Surrogate-model predictions:

ML-DFT-r2SCAN run on Rb2Zn3(P2O7)2 (space group P21) finished: ε∞ (r2SCAN) = 2.4
ML-DFT-r2SCAN run on K4LaTl3F16 (space group Pnma, #62) finished: high-frequency dielectric constant ε∞ = 2.5
ML-DFT-r2SCAN run on Ca2CoAuO4 (space group P-6m2, #187) finished: high-frequency dielectric constant ε∞ = 6.4
ML-DFT-r2SCAN run on RbH (space group Fm-3m) finished: high-frequency dielectric constant ε∞ = 2.6
ML-DFT-HSE06 run on LaCN2 (space group P3121, #152) finished: high-frequency dielectric constant ε∞ = 5.2
ML-DFT-HSE06 run on BiIrW3O9 (space group I4/mmm) finished: high-frequency dielectric constant ε∞ = 9
ML-r2SCAN+U and PBEsol+U run on BaNi2Fe(VO4)3 (space group Imma, #74) finished: high-frequency dielectric constant ε∞ = 5.2
ML-r2SCANh run on SrHgS2 (space group Pnnm, #58) finished: high-frequency dielectric constant ε∞ = 4.8
ML-DFT-r2SCAN run on Zn2(Se2O5)(SeO3) (space group P-1) finished: high-frequency dielectric constant ε∞ = 3.5
ML-DFT-HSE06 run on Ba2SnO4 (space group I4/mmm) finished: high-frequency dielectric constant ε∞ = 3.8
ML-HSE06, on the structure from r2SCAN run on CuWO4 (space group P-1) finished: high-frequency dielectric constant ε∞ = 4.5
ML-r2SCAN and r2SCAN+rVV10 run on Ta6Zn2CdF36 (space group P-1, #2) finished: high-frequency dielectric constant ε∞ = 2.3
ML-DFT-r2SCAN run on BaSnOTe (space group Pnma, #62) finished: ε∞ (r2SCAN) = 9
ML-DFT-r2SCAN run on Ca4MgTi2N6 (space group Fddd, #70) finished: high-frequency dielectric constant ε∞ = 6.2
ML-DFT-r2SCAN run on NdN (space group Fm-3m) finished: ε∞ (r2SCAN) = 13
ML-DFT-HSE06 run on Mg6HfSe8 (space group Fm-3m, #225) finished: high-frequency dielectric constant ε∞ = 6.1